Estimates, from a fitted model

ML-estimated volume per atom [Å³]
SrBr1.5Cl0.5: 30.8
TeH8Au4O2F4: 13.13
Sr2MgP2O8 (P21/c): 13.52
tetragonal Rb3BF6 (I4/mmm, no. 139): 17.67
WTl2Gd3Rb9Cl24: 32.1
Li2Ca0.5Be0.5H4: 9.31
Sr2BAlS5 (Cmc21): 22.7
PtMnCs: 29.1
Au2Se3S10: 25.2
B0.99Al0.01N: 6.97
Cs2VO3F: 21.4
Nd4AsClO8: 15.66
Cd3ScNaRb2I12: 41.3
NaCa2Nb3O10: 12.85
CuLaSrS3: 23.1
TlTi2Li4F13: 12.21